HfN (100)/1L-HfS2 junction by ML-r²SCAN+rVV10 -> work per unit area to rigidly separate the interface 2.0 J/m²